Estimates, from a fitted model

For each compound: ML-estimated electron affinity EA [electron volts]; ML-estimated θ_D [kelvin]; ML-estimated formation enthalpy per atom [eV/atom]
Ca₀.₈₅Mg₀.₁₅Se: 2.31, 314, -2.17
TeBr2 [Pnma]: 4.37, 126, -0.32
CsPRb₂: 0.71, 133, -0.36
ordered Cd₀.₆Hg₀.₄S: 4.44, 188, -0.54
NaTbGa4Se8: 3.76, 210, -1.08
PrGe3Cl15: 3.57, 165, -1.38
PtP₂H₁₆C₆Br₂: 2.95, 219, -0.14
CaH₅I₃N₂Sn: 2.97, 161, -0.67
F: 4.35, 157, -0.22
PCl5: 3.97, 160, -0.75
Ca5TlSi2N7: 1.24, 472, -1.16
SnSb₂H₅CCl₃: 3.63, 164, -0.37
F₆Rb₂Se: 2.01, 192, -2.33
Cl₃KPb [No. 221]: 2.78, 160, -1.61
Ga₀.₉₇₃Te₀.₉₅Se₀.₀₅: 3.82, 181, -0.55
CaCu₂GeS₄: 3.20, 310, -0.91